Estimates for ideal, clean interfaces

compound & method & remark & work of separation [J/m²] \\
\hline
Fddd TiSi2(111) on Fdd2 Sr3As4(010) & estimated r²SCAN+rVV10 & this method failed a lab check: work of separation & 1.12 \\
monoclinic GdNbO₄ (221̄)/rhombohedral RbTmO₂ (101̄4) stack & estimated r²SCAN+rVV10 & - & 1.24 \\
P4/mbm Nb3B2(111) on Fm-3m Al(110) & estimated r²SCAN+rVV10 & - & 3.57 \\
Cmcm ZrGe2(010) on I-43d Y2C3(100) & estimated r²SCAN+rVV10 & - & 2.42 \\
cubic Ir (111)/orthorhombic SrGa₂Te₄ (010) stack & estimated r²SCAN+rVV10 & this method failed a lab check: work of separation & 1.11 \\
orthorhombic InPO₄ (011)/orthorhombic Ge₂ON₂ (110) stack & estimated r²SCAN+rVV10 & - & 1.47 \\
hexagonal Nb₄AlC₃ (0001)/rhombohedral RbErS₂ (0001) stack & estimated r²SCAN+rVV10 & this method failed a lab check: work of separation & 0.37 \\
TiAl-ended antiperovskite-type Ti₃AlC (001)/Cd (0001) interface & estimated r²SCAN+rVV10 & this method has passed no lab check, and failed one on pairs that react & 1.76 \\
P4/mmm Ba2Nb5O9(001) on Fm-3m SrF2(111) & estimated r²SCAN+rVV10 & this method failed a lab check: work of separation & 0.7 \\
Cmcm CaAg(010) on I4/mcm Ta2Ni(101) & estimated r²SCAN+rVV10 & - & 2.34 \\
face-centered cubic Pt (100)/hexagonal Mg (0001) stack & estimated r²SCAN+rVV10 & - & 4.51 \\
hexagonal Tm (0001)/CsCl-type TiTc (100) stack & estimated r²SCAN+rVV10 & - & 4.03 \\
face-centered cubic Au (100)/tetragonal VNi₃ (001) stack & estimated r²SCAN+rVV10 & - & 3.7 \\
trigonal CuScS₂ (112̄0)/tetragonal MgF₂ (110) stack & estimated r²SCAN+rVV10 & - & 1.08 \\
cubic NiMnSb (110)/cubic CaS (100) stack & estimated r²SCAN+rVV10 & this method failed a lab check: work of separation & 0.8 \\
Pm-3m LuMg(111) on P63/mmc NbSe2(0001) & estimated r²SCAN+rVV10 & - & 2.33 \\